Rough figures, taken from calculations and perturbed at random

[approximate HSE06] α-GaN, complex of an extra F atom between lattice sites and Li on the Ga sublattice at nearest-neighbour separation (remark: Li_Ga–F_i can rearrange into a lower defect): -2/-3 charge-state transition energy above the VBM = 2.21 eV
[approximate HSE06] beta-Ga2O3 (C2/m), 1NN complex of the O monovacancy with a single Sn atom replacing Ga (remark: at or just beyond a band edge in HSE06): transition level above valence band (+1/-1) = 4.51 eV